Estimated by a model fitted to DFT

The +1 state of Na_int in tetragonal ZrO2 was studied in surrogate r2SCAN, where its migration enthalpy equals 2.11 eV.